Surrogate-model predictions

Fm-3m NdTe(100) on Cmcm TiSi2(010); ML-estimated r²SCAN+rVV10; ideal work of separation (W_sep): 1.78 J/m^2
W(110) (Im-3m)/VB(010) (Cmcm) stack; ML-estimated r²SCAN+rVV10; ideal work of separation (W_sep): 6.5 J/m^2
MoTe₂(001) (P2₁/m)/In₄Se₃(010) (Pnnm) stack; ML-estimated r²SCAN+rVV10 (remark: this method failed a lab check: work of separation); ideal work of separation (W_sep): 0.17 J/m^2
CuMnAs(001) (P4/nmm)/Ba₂CaWO₆(110) (I4/m) stack; ML-estimated r²SCAN+rVV10 (remark: this method failed a lab check: work of separation); ideal work of separation (W_sep): 1.17 J/m^2
AcH₂(111) (Fm-3m)/DyH₂(111) (Fm-3m) stack; ML-estimated r²SCAN+rVV10; ideal work of separation (W_sep): 0.93 J/m^2
Fd-3m HfMo2(100) on Fd-3m HfW2(100); ML-estimated r²SCAN+rVV10; ideal work of separation (W_sep): 7.32 J/m^2
YZn(110) (Pm-3m)/Nb₂B₃(010) (Cmcm) stack; ML-estimated r²SCAN+rVV10; ideal work of separation (W_sep): 3.15 J/m^2
TaNi₂(110) (I4/mmm)/MgTe(10-10) (P6₃mc) stack; ML-estimated r²SCAN+rVV10 (remark: this method failed a lab check: work of separation); ideal work of separation (W_sep): 1.48 J/m^2
P42/mnm RuO2(110) on I222 Ag2BaSnS4(001); ML-estimated r²SCAN+rVV10 (remark: this method failed a lab check: work of separation); ideal work of separation (W_sep): 0.87 J/m^2
TiRu(100) (Pm-3m)/ZnSe₂(100) (Pa-3) stack; ML-estimated r²SCAN+rVV10 (remark: this method failed a lab check: work of separation); ideal work of separation (W_sep): 3.52 J/m^2
Ru(0001) (P6₃/mmc)/Rb₂PtCl₆(111) (Fm-3m) stack; ML-estimated r²SCAN+rVV10 (remark: this method failed a lab check: work of separation); ideal work of separation (W_sep): 0.87 J/m^2
R-3m Ba3Nb2O8(0001) on Pnma TcP3(100); ML-estimated r²SCAN+rVV10; ideal work of separation (W_sep): 0.4 J/m^2